Estimates for ideal, clean interfaces

surrogate r2SCAN+rVV10 gives tetragonal Pd₄Se(100) on rhombohedral CaPdF₆(01-12) (remark: this method failed a lab check: work of separation) an ideal work of separation of 1.19 J m⁻².
surrogate r2SCAN+rVV10 predicts that cubic C(100) on orthorhombic CrSBr(001) has an ideal work of separation of 0.71 J m⁻².
surrogate r2SCAN+rVV10 gives tetragonal VNi₃(112) on monoclinic BiO₂(111) (remark: this method failed a lab check: work of separation) an ideal work of separation of 4.53 J m⁻².
surrogate r2SCAN+rVV10 gives tetragonal FePd(001) on fcc Ag(100) an ideal work of separation of 2.97 J m⁻².
surrogate r2SCAN+rVV10 predicts that orthorhombic ZrPtGe(100) on trigonal Sm₂O₂S(01-11) (remark: this method failed a lab check: work of separation) has an ideal work of separation of 2.14 J m⁻².
surrogate r2SCAN+rVV10 gives hexagonal Zr(10-10) on tetragonal ScPO₄(110) (remark: this method failed a lab check: work of separation) an ideal work of separation of 1.42 J m⁻².
surrogate r2SCAN+rVV10 gives R32 Ni3Se2(10-11) on Fm-3m NdN(100) (remark: this method failed a lab check: work of separation) an ideal work of separation of 1.28 J m⁻².
surrogate r2SCAN+rVV10 gives cubic GaAs(100) on tetragonal ZnGa₂Se₄(100) an ideal work of separation of 1.01 J m⁻².